Estimates, from a fitted model

For each compound: ML-estimated band gap [eV]; ML-estimated thermal conductivity [W/(m K)]
Ba2Sb2Se5, 1.3 0.66
Ag0.03K1.97TiS3, 1.7 1.25
V2TeO8, 2.4 4.60
Sr3Yb2TeO9, 3.7 2.79
Ba2TbSe5Ni2, 0.73 1.05
Tb2S1.5Se1.5, 2.1 1.72
GePdTe, 0.50 3.04
Mn0.7Zn0.3GeN2, 2.6 8.5
Rb0.8K0.2Br, 6.8 1.65
Sr2In2Se5, 2.2 0.81
Fe0.22Ga1.78O3, 3.7 6.5
AlGeAgSe4, 2.2 0.71
CaYCuClO3, 1.8 4.27
Cu2ZnSn0.33Ge0.67S4 (space group I-4), 1.9 3.14
La0.14Nd0.86ScO3, 5.6 2.79
Ce0.5La0.5H2.9, 1.6 3.03
K3Ta2Ag3Se7.84Te0.16, 2.0 0.56
Tl2Cu2SnSe0.2S3.8, 1.4 0.62
Ca3WN4 (space group Pmn21), 2.9 5.6
Zn0.87Hg0.13Se, 1.8 2.17
Cs0.85Tl0.15LiMoO4, 3.9 1.18
C0.25B0.75N, 5.5 47.8
Ni0.481Fe2.504Mg0.01O4, 2.0 7.9
Tb3Sb4Au3, 0.38 1.60